Neural-network predictions for possibly hypothetical materials.

Task: estimate the ML-r2SCAN+rVV10 result for non-crystalline silicon-boron-carbon-hydrogen (30 at.% Si, 5 at.% B, 60 at.% C and 5 at.% H, 2.060 g/cm3) (remark: a learned potential made the glass).
Answer: Young's modulus 152 GPa

Q: What does ML-r2SCAN meta-GGA give for a-B$_{0.36}$Fe$_{0.35}$Au$_{0.29}$ (remark: a learned potential made the glass; the modulus is about 15% above a fully relaxed glass's)?
A: The Young's modulus is 118 GPa.